{"formula": "Fe2K8O7", "sg": "P21/c, no. 14", "xc": "ML-r2SCAN+U and HSE06", "static εr": 8.7}
{"formula": "RhY", "sg": "Cmcm, no. 63", "case": "(001) face", "xc": "ML-DFT-r2SCAN", "WF [eV]": 3.47}
{"formula": "WTe2(001)/HfSiO4(100) stack", "xc": "ML-r2SCAN+rVV10 with HSE06 band edges", "remark": "this method failed a lab check", "φBn [eV]": 2.98}
{"formula": "CuNi3Zn", "sg": "C2/m, no. 12", "xc": "ML-DFT-HSE06", "predicted VBM–CBM gap [eV]": 0.00}